tetragonal FePd (101)/hexagonal Mg (10-10) interface, coincidence cell 3 by ML-r²SCAN+rVV10 (remark: this method failed a lab check) -> ideal work of separation (W_sep) 2.55 J m-2
Li3MgGa3Se7 (lithium magnesium gallium selenide) in Pna2_1, absolute temperature 300 K by ML-r2SCAN -> lattice thermal conductivity κ_pure of isotopically pure material 6.1 W/(m·K)
Pd7S8 (palladium sulfide) in P-4 by ML-r2SCAN -> bulk elastic modulus 106 GPa
Ba3ScAlO6 (barium scandium aluminum oxide) in P4_2/mcm, Sc–Ba antisite pair, charge: 0 by ML-r2SCAN -> E_f (close antisite pair) 3.13 eV
Sc8Sn4BN3 in P-3m1 by ML-r2SCAN -> bulk resistivity at room temperature 22.0 μΩ cm
CaYCu4Ga4 in P21/c by ML-PBEsol -> enthalpy of formation -0.40 eV atom⁻¹
Li2BeSiO4 in I-4 by ML-HSE06 with spin-orbit coupling where it matters -> electron effective mass m* 0.54 m0
Mg8Ni14Mo7Pb intermetallic in Fd-3m by ML-r2SCAN -> enthalpy of formation -0.04 eV atom⁻¹
Ni3HfO5 in P-1, (011) surface, from the bulk band edges by ML-r²SCAN+U -> valence band maximum below the vacuum level 5.71 eV
KNaEuNbO5 in P4/nmm, Nb on Na's site by ML-HSE06 (remark: further charges may be stable) -> ε(0/−1) − E_v 3.85 eV
Mn3Nb2MoN4 (manganese niobium molybdenum nitride) in Amm2, (122) facet by ML-RPBE -> RPBE adsorption energy of H -0.67 eV
La2IrIn8 intermetallic in F-43m by ML-r2SCAN -> Drude plasma frequency 3.69 eV
melt-quenched amorphous (SiO2)0.765(Al2O3)0.235 by ML-r2SCAN (remark: a learned potential made the glass) -> E_form -2.96 eV atom⁻¹
As2CuGaO6 in R3 by ML-HSE06 -> estimated energy gap 2.83 eV
melt-quenched amorphous (SiO2)0.787(Sc2O3)0.093(GeO2)0.12 by ML-r²SCAN+rVV10 (remark: a learned potential made the glass) -> Young's modulus of elasticity 65 GPa
Ba5ZnIn4 intermetallic in P4/mmm by ML-r2SCAN -> estimated energy gap 0.00 eV
C6N16 (triazidoheptazine) in P6_3/m by ML-r2SCAN -> electronic part of the relative permittivity (ε_el) 3.03
NiAl(110) on Mo2C(101) (ζ-Fe2N structure) by ML-r²SCAN+rVV10 (remark: this method failed a lab check) -> separation work 3.31 J m-2
melt-quenched amorphous Zr0.7B0.3O1.26N0.4 by ML-r²SCAN+rVV10 (remark: a learned potential made the glass) -> E_form -2.85 eV atom⁻¹
F-43m InAs(110) on Fd-3m Si(100), fit 2 by ML-r²SCAN+rVV10 with HSE06 band edges -> valence-band offset (InAs minus Si) -0.11 eV
Rh (001)/Al2O3 (100) (β-gallia structure) by ML-r²SCAN+rVV10 with HSE06 band edges -> E_c − E_F at the interface 2.91 eV
Ag3F4Zn in C2/c by ML-r2SCAN -> shear modulus 15.6 GPa
rhodium sesquioxide(II), Cl at the O position (Cl_O) by ML-r²SCAN with HSE06 band edges (remark: further charges may be stable) -> ε(+1/0) − E_v 2.32 eV
film of Co3B on AlGaN2 (10-10) by ML-r2SCAN -> interface energy E_int 2.63 J m-2